Compound; Symmetry; Theory; Predicted E_gap [eV]
NaIn4Te12O3; No. 12; ML-DFT-PBEsol; 0.00